Task: estimate the ML-r²SCAN+U result for Ba7LaCu4(CO4)(VO4)7 [Pm, monoclinic].
Answer: density 4.71 g/cm3

Task: estimate the ML-r²SCAN shifted to the HSE06 gap result for Sc9Zn4TeRh3Se21 [R-3, rhombohedral].
Answer: absorption threshold for vertical transitions at α = 1 μm⁻¹ 1.53 eV

Task: estimate the ML-r2SCAN meta-GGA result for Mo2Ge [P-62m].
Answer: S-wave velocity V_S 3.10 km/s

Q: What does ML-r²SCAN+rVV10 give for K2ScSbSe4 [R-3m, rhombohedral]?
A: The largest frequency gap in the phonon band structure is 3 cm⁻¹.

Task: estimate the ML-HSE06+SOC result for the Si0.4375Ge0.5Sn0.0625/Ga0.625Al0.375As heterojunction, strained to In0.1875Ga0.8125As (001).
Answer: predicted band gap E_g of the second layer 1.59 eV

Task: estimate the ML-r2SCAN meta-GGA result for ScThRuRh [P4mm, tetragonal].
Answer: imaginary part of the interband dielectric function at 1 eV 36.9

Task: estimate the ML-r2SCAN meta-GGA result for ordered Hf3Te2.5Se0.5Pd [P2/m, monoclinic].
Answer: imaginary part of the interband dielectric function at 0.5 eV 31.0

Q: What does ML-r2SCAN meta-GGA give for Co3NiGe4 [Pm, monoclinic]?
A: The imaginary part of the interband dielectric function at 1.25 eV is 24.6.

Q: What does ML-r²SCAN+U and HSE06 give for Mn16Cr8Sn7PO48 [Cm, monoclinic]?
A: The refractive index is 2.09.

Task: estimate the ML-r2SCAN meta-GGA result for Al3Pt2Y3 [P-62m, hexagonal].
Answer: elastic tensor component C13 81 GPa

Q: What does ML-r²SCAN+SOC give for Ba2SbF7 [C2/c, monoclinic]?
A: The k-linear spin-splitting coefficient of the valence band is 0.0000 eV Å.

Task: estimate the ML-r2SCAN meta-GGA result for CuAg8Sn2 [C2/m, monoclinic].
Answer: imaginary part of the interband dielectric function at 0.5 eV 105

Task: estimate the ML-r2SCAN meta-GGA result for Mg2ZrIr [F-43m, cubic].
Answer: L* 76.7

Task: estimate the ML-r²SCAN+rVV10 result for In2HfSbTe4 [P2/m, monoclinic].
Answer: predicted SOC-corrected band gap 0.00 eV

Task: estimate the ML-r²SCAN+U result for NiGa2O4 [Pnma].
Answer: magnetic moment per atom 0.000 μB/atom

Task: estimate the ML-r²SCAN+rVV10 result for amorphous Ag39Lu39Zr22 oxide (remark: a learned potential made the glass).
Answer: bond length averaged over all bonds 2.275 Å